formula & space group & system & method & remark & result \\
\hline
SrSnxTi1−xO3 (x = 0.5)/SrZrO3 interface on BaTiO3(001) & - & - & an ML model of a dielectric-dependent hybrid + SOC & this method failed a lab check & hole barrier from the first layer into the second 0.21 eV \\
Li2InAlS4 & I-4 & - & ML-HSE & - & estimated band gap 3.96 eV \\
In0.625Al0.1875Ga0.1875As/Al0.6875Ga0.3125As on GaAs(110) & - & - & ML-HSE06 + SOC & this method failed a lab check & electron barrier from the first layer into the second 0.50 eV \\
β-Al1.25In0.5Ga0.25O3/β-Al0.75In0.5Ga0.75O3 interface on β-Al0.25Ga1.75O3(001) & - & - & an ML model of a dielectric-dependent hybrid + SOC & this method failed a lab check & hole barrier from the first layer into the second -0.23 eV \\
SrZn(CS3)2 & P21/c & interstitial Sr & ML-r²SCAN with HSE06 band edges & further charges may be stable & transition level above valence band (+1/0) 2.26 eV \\
Mg2InAlO5 (magnesium indium aluminum oxide) & Cmcm & - & ML-r²SCANh & without LO-TO splitting & highest zone-center phonon frequency 801 cm⁻¹ \\
ZrSc12BiSb9 (zirconium scandium bismuth antimonide) & P-6m2 & (11-24) surface plane & ML-r²SCAN & - & surface energy 0.98 J/m² \\
ZnS (001)/Pt2Ga3 interface & - & - & ML-r²SCAN with HSE06 band edges & this method failed a lab check & electron barrier 1.48 eV \\
RuPt2 & I4/mmm & (112) surface & ML-RPBE & - & adsorption energy of Cl by RPBE -0.77 eV \\
amorphous Hf86Pd14 oxide & - & - & ML-r²SCAN+rVV10 & a learned potential made the glass & Young's modulus 141 GPa \\
AgFeO(SeO3) & Pnma & - & ML-r²SCAN+U & - & hole mass 4.3 m_e \\
TaMn4V3Ga4C4 & Cm & - & ML-r²SCAN & - & estimated band gap 0.00 eV \\